Machine-learning estimates, not calculations

Compound & Case & Functional & Result \\
\hline
quartz-type GeO2 & Br_O-V_O pair [+1] & ML-estimated r2SCAN & energy barrier for diffusion (excluding formation) 3.43 eV \\
monoclinic HfO2 & Li substituting for Hf paired with Lu at a site normally held by Hf at nearest-neighbour distance & ML-predicted HSE06 & binding energy (positive if they attract) (Li_Hf(+1) + Lu_Hf(-1) → Li_Hf–Lu_Hf(0)) 0.86 eV \\
α-quartz SiO2 & phosphorus on the silicon site beside silver on the silicon site & ML-predicted HSE06 & neutral binding energy 6.36 eV \\
monoclinic ZrO2 & nearest-neighbor pair of interstitial Fe and a La atom occupying a Zr site & ML-estimated HSE06 & binding energy (positive if they attract) (La_Zr(-1) + Fe_i(+3) → La_Zr–Fe_i(+2)) 0.89 eV \\
alpha-Ge & Sb_Ge-Cl_i pair & ML-estimated HSE06 & binding energy for Sb_Ge(+1) + Cl_i(0) + e⁻ → Sb_Ge–Cl_i(0) 0.34 eV \\
β-Ga2O3 & 1NN complex of the Cl_i defect with one Sn atom in place of a host Ga atom & ML-HSE06 & binding energy (positive if they attract) (Sn_Ga(+1) + Cl_i(-1) → Sn_Ga–Cl_i(0)) 0.62 eV \\
corundum (Al2O3) & In on Al's site next to Li on Al's site & surrogate HSE06 & pair binding energy at total charge +2 0.14 eV \\
β-Si3N4 & complex of Ca replacing a Si atom and a Mg_Si substitution & estimated HSE06 & binding energy (Fermi level at the conduction band's bottom) -2.06 eV \\